Machine-learning estimates, not calculations

{"compound": "Pm-3m PbTiO3(100) on P-3m1 CaZn2P2(10-11)", "method": "ML-r2SCAN+rVV10", "work per unit area to separate the interface into two free surfaces [J/m^2]": 1.21}
{"compound": "In(101) grown on YPd3(111)", "method": "ML-r2SCAN+rVV10", "work per unit area to separate the interface into two free surfaces [J/m^2]": 2.34}
{"compound": "Cd(0001) grown on Zr5Si3(0001)", "method": "ML-r2SCAN+rVV10", "work per unit area to separate the interface into two free surfaces [J/m^2]": 2.34}
{"compound": "LaGa2(10-12) grown on SrHg(100)", "method": "ML-r2SCAN+rVV10", "work per unit area to separate the interface into two free surfaces [J/m^2]": 1.56}
{"compound": "P-3m1 Sb2Te(0001) on P6/mmm TaB2(10-12)", "method": "ML-r2SCAN+rVV10", "work per unit area to separate the interface into two free surfaces [J/m^2]": 1.51}
{"compound": "Ir4Si5(001) grown on YMg(110)", "method": "ML-r2SCAN+rVV10", "work per unit area to separate the interface into two free surfaces [J/m^2]": 3.02}
{"compound": "K(110) on Hf-ended SrHfO3(101) (orthorhombic perovskite structure)", "method": "ML-r2SCAN+rVV10", "remark": "this method failed a lab check: a work of adhesion's change between two substrates", "reversible work per unit area to separate the interface into two free surfaces [J/m^2]": 0.69}
{"compound": "Cr3C(011) grown on Sn(110)", "method": "ML-r2SCAN+rVV10", "work per unit area to separate the interface into two free surfaces [J/m^2]": 2.92}
{"compound": "I4/mcm Cr5B3(001) on I4/mmm Ba4Sb2O(001)", "method": "ML-r2SCAN+rVV10", "remark": "this method failed a lab check: work of separation", "work per unit area to separate the interface into two free surfaces [J/m^2]": 1.84}
{"compound": "IrO2(100) grown on YScO3(001)", "method": "ML-r2SCAN+rVV10", "remark": "this method failed a lab check: work of separation", "work per unit area to separate the interface into two free surfaces [J/m^2]": 3.58}
{"compound": "ThRh3(100) grown on TiCoSb(110)", "method": "ML-r2SCAN+rVV10", "remark": "this method failed a lab check: work of separation", "work per unit area to separate the interface into two free surfaces [J/m^2]": 4.1}
{"compound": "Na(100) grown on K2UO4(001)", "method": "ML-r2SCAN+rVV10", "remark": "this method failed a lab check: work of separation", "work per unit area to separate the interface into two free surfaces [J/m^2]": 0.51}
{"compound": "TiB(210) grown on SnSe(100) [Pnma]", "method": "ML-r2SCAN+rVV10", "remark": "this method failed a lab check: work of separation", "work per unit area to separate the interface into two free surfaces [J/m^2]": 1.53}
{"compound": "CoPt(001) grown on ZnGeP2(100)", "method": "ML-r2SCAN+rVV10", "remark": "this method failed a lab check: work of separation", "work per unit area to separate the interface into two free surfaces [J/m^2]": 2.95}
{"compound": "KTbS2(10-11) grown on KrF2(101)", "method": "ML-r2SCAN+rVV10", "work per unit area to separate the interface into two free surfaces [J/m^2]": 0.55}
{"compound": "YZn(110) grown on SrHfO3(001)", "method": "ML-r2SCAN+rVV10", "remark": "this method failed a lab check: work of separation", "work per unit area to separate the interface into two free surfaces [J/m^2]": 1.6}
{"compound": "Ir2P(100) grown on Zr5Si3(10-10)", "method": "ML-r2SCAN+rVV10", "work per unit area to separate the interface into two free surfaces [J/m^2]": 6.01}
{"compound": "V(110) on top of ZrSi(210)", "method": "ML-r2SCAN+rVV10", "remark": "this method has passed no lab check, and failed one on pairs that react", "reversible work per unit area to separate the interface into two free surfaces [J/m^2]": 3.8}
{"compound": "PrPt2(110) grown on Na4OI2(001)", "method": "ML-r2SCAN+rVV10", "remark": "this method failed a lab check: work of separation", "work per unit area to separate the interface into two free surfaces [J/m^2]": 0.62}
{"compound": "MgB2(10-11) grown on Sb2Te(0001)", "method": "ML-r2SCAN+rVV10", "work per unit area to separate the interface into two free surfaces [J/m^2]": 0.86}
{"compound": "P63/mmc Zr2InN(10-10) on Pm-3m Ca3SnO(110)", "method": "ML-r2SCAN+rVV10", "remark": "this method failed a lab check: work of separation", "work per unit area to separate the interface into two free surfaces [J/m^2]": 0.89}
{"compound": "Ba2TiO4(10-1) grown on HoNiSb(110)", "method": "ML-r2SCAN+rVV10", "work per unit area to separate the interface into two free surfaces [J/m^2]": 1.37}
{"compound": "hexagonal Co(10-10) grown on SrGd2O4(100)", "method": "ML-r2SCAN+rVV10", "remark": "this method failed a lab check: work of separation", "work per unit area to separate the interface into two free surfaces [J/m^2]": 1.18}
{"compound": "Mo(100) grown on HoS(100)", "method": "ML-r2SCAN+rVV10", "work per unit area to separate the interface into two free surfaces [J/m^2]": 2.37}
{"compound": "PrCd(110) grown on Ta3B2(100)", "method": "ML-r2SCAN+rVV10", "work per unit area to separate the interface into two free surfaces [J/m^2]": 2.95}
{"compound": "RuB2(110) grown on CoAl(110)", "method": "ML-r2SCAN+rVV10", "work per unit area to separate the interface into two free surfaces [J/m^2]": 4.49}
{"compound": "Fm-3m Al(110) on I4/mcm KN3(001)", "method": "ML-r2SCAN+rVV10", "remark": "this method failed a lab check: work of separation", "work per unit area to separate the interface into two free surfaces [J/m^2]": 0.32}
{"compound": "PdSe2(001) grown on KTaO3(100)", "method": "ML-r2SCAN+rVV10", "work per unit area to separate the interface into two free surfaces [J/m^2]": 0.36}
{"compound": "CuAlSe2(110) grown on BaMg2P2(0001)", "method": "ML-r2SCAN+rVV10", "work per unit area to separate the interface into two free surfaces [J/m^2]": 0.83}
{"compound": "MnAs(10-10) grown on Ag(100)", "method": "ML-r2SCAN+rVV10", "work per unit area to separate the interface into two free surfaces [J/m^2]": 1.51}
{"compound": "RuO2(101) grown on SrAgP(10-12)", "method": "ML-r2SCAN+rVV10", "remark": "this method failed a lab check: work of separation", "work per unit area to separate the interface into two free surfaces [J/m^2]": 1.69}
{"compound": "AlF3(01-12) grown on MgWO4(010)", "method": "ML-r2SCAN+rVV10", "work per unit area to separate the interface into two free surfaces [J/m^2]": 0.79}